Rough figures, taken from calculations and perturbed at random.

Entry for I-42d SiO2(110) on top of Pca2_1 HfO2(100): approximate r2SCAN+rVV10 work of separation = about 3.22 J m⁻².
With exchange and correlation described by approximate DFT-HSE06, the metastable trap level Et − Ev (2+/+) for the O_N-H_i complex in aluminum nitride is 3.18 eV.
The approximate DFT-HSE06 data give the association energy (energy released on pairing) for neutral pair from neutral constituents for the F_O-N_O complex in cubic scandium oxide (Ia-3, No. 206) as 3.3 eV.
The trap level Et − Ev (+/0) for the Ga_Ge-Si_Ge complex in rutile germanium dioxide (P4_2/mnm, No. 136), according to approximate DFT-HSE06, is 0.5 eV.
Within approximate DFT-HSE06, the energy barrier for migration within the (0 0 1) plane for Pd migration by the interstitial mechanism in La2O3 (P-3m1, hexagonal, charge +2) comes to about 1.3 eV.
At the approximate DFT-r2SCAN level, the energy barrier for three-dimensional migration for diffusion of P-site N via P vacancies in gallium phosphide (q = +1) (remark: At the lowest form or the saddle a carrier is only weakly bound, and spreads over much of the supercell) is about 2.74 eV.
The approximate HSE06 + SOC number for the VBM of In0.125Al0.3125Ga0.5625N relative to In0.1875Al0.8125N of In0.125Al0.3125Ga0.5625N/InxAl1−xN (x = 0.1875) (substrate: GaN(10−10)) (remark: this method failed a lab check: barrier for holes) is 0.24 eV.
Note on the Ca_Al-H_i complex in aluminum nitride: association energy (energy released on pairing) for Ca_Al^{-} + H_i^{-} ⇌ (Ca_Al–H_i)^{2-} with approximate PBE0 is -0.4 eV.
The approximate DFT-HSE06 data give the association energy (energy released on pairing) for EF = Ev + Eg/2 for C on N's site next to interstitial Ga in wurtzite GaN (P63mc) as about 2.25 eV.
At the approximate DFT-r2SCAN level, the highest TS energy among impurity hops for diffusion of Ti-site Ga via Ti vacancies in hcp titanium is about 0.56 eV.
At the approximate DFT-HSE06 level, the metastable trap depth Ec − Et (+/0) for the F_O-Sn_Hf complex in monoclinic hafnium oxide (P2_1/c, No. 14) is 1.4 eV.
Applied to monolayer MoTeSe stacked on monolayer PtSSe (remark: this method failed a lab check: barrier for holes), approximate r2SCAN+rVV10 with HSE06 band edges gives the VBM of PtSSe relative to MoTeSe as -0.02 eV.
Property: trap level Et − Ev (6+/3+); system: the N_O-Sr_Hf complex in HZO (Pc, No. 7, compositionally ordered alloy) (remark: the host may rearrange around N_O–Sr_Hf(+6); N_O–Sr_Hf(+6) may not be converged; the host may rearrange around N_O–Sr_Hf(+3)); approximate PBE0 value: 0.34 eV.
Q: What is the approximate DFT-HSE06 trap depth Ec − Et (+/0) for the Cl_Se-Va_W complex in 2H-tungsten diselenide (remark: at or just beyond a band edge in HSE06)? A: about 1.7 eV.
The approximate DFT-r2SCAN energy barrier for three-dimensional migration for diffusion of Si-site Sn via Si vacancies in silicon (q = 0) (remark: In r2SCAN, at the lowest form, the triplet lies only +0.04 eV from the closed shell before it relaxes, and it has a path only in the smaller cell) is about 1.41 eV.
For F on O's site next to Sn on Hf's site in monoclinic HfO2 (P21/c), we find the approximate DFT-r2SCAN lowest energy found at a separation of 3.73 Å relative to the nearest-neighbor pair (charge state +1) to be about -0.1 eV.
Result for the Be_B-Va_N complex in hexagonal boron nitride, approximate DFT-HSE06 level, association energy (energy released on pairing) for neutral pair from neutral constituents: about 5.7 eV.
